At the ML-r2SCAN+rVV10 level, Th$_3$Ni$_2$Rh$_5$ (space group P-1) shows a max. atomic moment of 0.29 μB.
At the ML-r2SCAN meta-GGA level, CaPd$_3$Si$_2$ (space group Imma) shows an interconnect figure of merit ρλ of 20 ×10⁻¹⁶ Ω m².
At the ML-r2SCAN meta-GGA level, Sr7LaTa4Nb2V2O24 (space group C2) shows an energy of the lowest non-ferromagnetic order relative to the ferromagnetic state of -16 meV per magnetic atom.
According to ML-r2SCAN meta-GGA, Ti$_3$NiIr$_2$Ag$_2$Cu (space group Amm2) has a reflectance at 633 nm of 56 %.
At the ML-r2SCAN+rVV10 level, TiInCu$_3$Te$_6$ (space group P3c1) shows an interconnect figure of merit ρλ of 47 ×10⁻¹⁶ Ω m².
At the ML-r2SCAN and HSE06 level, Li2Cd3Ge4O12 (space group Cmc21) shows a lattice contribution to the static dielectric constant of 6.
According to ML-r2SCAN+rVV10, Cs$_6$MgTi$_3$Cd$_2$S$_{12}$ (space group Fddd) (at 300 K) has a percentage of lattice thermal conductivity from wave-like tunnelling of 32.
At the ML-r2SCAN with spin–orbit coupling level, CsRh(HPO4)2 (space group P21/c) shows a conduction band spin splitting parameter α$_c$ of 0.000 eV Å.
According to ML-r2SCAN with spin–orbit coupling, B2TeP2Se6S (space group P21) has a conduction band spin splitting parameter α$_c$ of 0.196 eV Å.
According to ML-r2SCAN meta-GGA, ScVWO7 (space group R-3m) has a highest polar LO phonon frequency of 1044 1/cm.
According to ML-r2SCAN+rVV10, Fr$_2$SbH (space group Cmcm) has a net magnetic moment μ of 0.00 μ_B/atom.
According to ML-r2SCAN+U+rVV10 shifted to the HSE06 gap, KNiBr$_3$ (space group P6$_3$/mmc) has a photon energy at which the direct absorption coefficient reaches 10 μm⁻¹ of 4.0 eV.
According to ML-r2SCAN+rVV10, Sc$_3$SBr$_7$ (space group P3m1) has an effective mass of holes in the a–b plane of 4 m₀.
At the ML-r2SCAN+U level, Bi$_2$FeH$_8$ (space group C2/m) shows a CB1–CB2 separation within the CBM spin channel of 0.4 eV.
At the ML-r2SCAN meta-GGA level, SrY2Se3 (space group P-3m1) shows an imaginary part of the interband dielectric function at 5 eV of 5.9.
According to ML-r2SCAN meta-GGA, Sr6Ca2P3Pt6 (space group I212121) has a reflectance at 650 nm of 43 %.
According to ML-r2SCAN meta-GGA, CuInSePt (space group Cc) (remark: probably metallic, and in good metals electrons carry most of the heat) has a minimum lattice thermal conductivity of 0.53 W/mK.
According to ML-r2SCAN+rVV10, AgPb$_2$GeTe$_4$ (space group P2/m) has an average speed of sound of 1.9 km s⁻¹.
At the ML-r2SCAN meta-GGA level, Al$_4$Lu$_6$O$_{15}$ (space group R3) shows a wavenumber of the most intense infrared band of 507 1/cm.
At the ML-r2SCAN+U shifted to the HSE06 gap level, Ni$_6$PbO$_8$ (space group Fm-3m) shows a η$_{max}$ of an ideal 0.5 μm thick solar cell (direct transitions only) of 2 %.
According to ML-r2SCAN meta-GGA, Sr$_2$TiNi$_4$Ga$_2$ (space group C2/m) has an interband ε$_2$ averaged over 800–2500 nm of 34.
According to ML-r2SCAN meta-GGA, Y$_2$Rh$_3$Si$_2$ (space group Pbam) has a visible light transmittance of a 10 nm film of 24 %.
According to ML-PBE0, Zn$_{15}$FeO$_{16}$ (space group Cm) has a max. atomic moment of 3.5 μB.
According to ML-r2SCAN, against HSE06's band edges, a boron-on-gallium substitution in gallia (space group C2/m) has an energy separation between the deepest defect level and the nearest band edge of 0.7 eV.